ML-r2SCAN+rVV10 gives CuAu(101) deposited on rutile-type GeO2(101) (remark: this method failed a lab check) a work of separation of 1.2 J/m².

ML-r2SCAN+rVV10 with HSE06 band edges gives SnNb2O6(100) [C2/c] with an Ag2F(01-11) [P-3m1] overlayer (remark: this method failed a lab check) an electron barrier height of 1.0 eV.

ML-r2SCAN+rVV10 with HSE06 band edges predicts that Tl(0001) deposited on Sr-terminated SrHfO3(101) has an electron barrier height of 2.7 eV.

ML-r²SCAN predicts that a-TiHfZrNbOx (Ti:Hf:Zr:Nb = 38:27:21:14) (remark: a learned potential made the glass) has a low-frequency dielectric constant of 24.

ML-DD-RSH-CAM predicts that Si_Ga in CuGa2AsSe2 [I-4m2] (remark: further charges may be stable) has a (0/1+) level relative to the valence band maximum of 1.2 eV.

ML-r2SCAN+rVV10 predicts that a-SiAlYOx (Si:Al:Y = 64:23:13) (remark: a learned potential made the glass) has a density of 2.8 g/cm³.

ML-HSE06 + SOC gives In0.9375Al0.0625As0.9375Sb0.0625/Al0.5Ga0.5As0.125Sb0.875, strained to InAs (001) (remark: this method failed a lab check) an electron barrier from In0.9375Al0.0625As0.9375Sb0.0625 into Al0.5Ga0.5As0.125Sb0.875 of 1.2 eV.

ML-r2SCAN on a learned potential's paths gives F vacancy diffusion in fluorite calcium fluoride (ion charge: -1, path: the easiest) a barrier height for migration of 0.4 eV.

ML-r²SCAN gives Nd2Zr6NO4 [Pmm2] a bulk modulus K of 153 GPa.

ML-r2SCAN+rVV10 with HSE06 band edges predicts that Ba3SiO5(110) [I4/mcm] deposited on RbNdSe2(10-11) [R-3m] (remark: 4f levels left out) has a hole barrier from Ba3SiO5 into RbNdSe2 of -0.7 eV.

ML-r2SCAN+rVV10 predicts that Fm-3m Au(111) on Fm-3m BaO(100) (remark: this method failed a lab check) has a work of separation of 0.8 J/m².

ML-r2SCAN+rVV10 gives a-Ga–Si–Se (11 at.% Ga, 6 at.% Si and 83 at.% Se) (remark: a learned potential made the glass) a density of 4.2 g/cm³.